Rough figures, taken from calculations and perturbed at random

Crystal & Symmetry & System & Method & Remark & Result \\
\hline
monoclinic HfO$_{2}$ & - & La incorporated on the Hf sublattice next to Sr incorporated on the Hf sublattice & approximate hybrid DFT (HSE06) & the host may rearrange around La_Hf–Sr_Hf(-1) & transition level below conduction band (-1/-3) 4.31 eV \\
zinc blende InP & - & Mg incorporated on the In sublattice next to a P antisite on the In site & approximate hybrid DFT (HSE06) & - & transition level below conduction band (0/-1) 0.61 eV \\
α-Al$_{2}$O$_{3}$ & - & Al vacancy & approximate hybrid DFT (HSE06) & v_Al(+2) can rearrange into a lower defect; the host may rearrange around v_Al(+2); the host may rearrange around v_Al(+1); v_Al can rearrange into a lower defect & transition level below conduction band (+2/+1) 7.63 eV \\
monoclinic ZrO2 & P21/c & Ge on Zr's site next to Ta on Zr's site & approximate hybrid DFT (HSE06) & - & transition level below conduction band (+1/-1) 1.89 eV \\
diamond (C) & - & N at a substitutional site next to P at a substitutional site & approximate hybrid DFT (HSE06) & - & transition level below conduction band (+1/0) 2.15 eV \\
HfSiO$_{4}$ & I4$_{1}$/amd & Ti incorporated on the Hf sublattice next to an O vacancy & approximate hybrid DFT (HSE06) & - & transition level below conduction band (-1/-2) 1.57 eV \\
zinc blende BN & - & C incorporated on the N sublattice next to Mg incorporated on the B sublattice & approximate hybrid DFT (HSE06) & - & transition level below conduction band (-1/-2) 1.6 eV \\
zinc blende Si$_{0.5}$Ge$_{0.5}$ & - & Ge vacancy, atomically ordered alloy & approximate hybrid DFT (HSE06) & v_Ge(0) can rearrange into a lower defect; v_Ge(-1) can rearrange into a lower defect & transition level below conduction band (0/-1) 0.64 eV \\
ZnTe & F$\bar{4}$3m & Cl incorporated on the Te sublattice next to H in an interstitial position & approximate hybrid DFT (HSE06) & the host may rearrange around Cl_Te–H_i(-2); at or just beyond a band edge in HSE06 & transition level below conduction band (0/-2) -0.33 eV \\
zinc blende CdTe & F$\bar{4}$3m & Cd vacancy & approximate hybrid DFT (HSE06) & - & transition level below conduction band (0/-2) 0.92 eV \\
InGaZnO4 & P2/m & Li on Zn's site next to N on O's site, an ordered alloy & approximate hybrid DFT (HSE06) & Li_Zn–N_O(+4) has rearranged away from the named sites; Li_Zn–N_O(+4) may not be converged & transition level below conduction band (+4/+3) 1.91 eV \\
ordered Hf$_{0.5}$Zr$_{0.5}$O$_{2}$ & Pc & N incorporated on the O sublattice next to W incorporated on the Hf sublattice, atomically ordered alloy & approximate hybrid DFT (HSE06) & a level of N_O–W_Hf may be missing & transition level below conduction band (0/-1) 1.32 eV \\
wurtzite BeO & P6$_{3}$mc & B incorporated on the Be sublattice next to B incorporated on the Be sublattice & approximate hybrid DFT (HSE06) & - & transition level below conduction band (0/-1) 1.87 eV \\